Estimated by a model fitted to DFT

Compound  Symmetry  System  Theory  Migration barrier [eV]
tetragonal hafnium silicate  I41/amd  vacancy-mediated C diffusion on the O sublattice, zircon-type, doubly positive  ML-estimated r2SCAN  2.29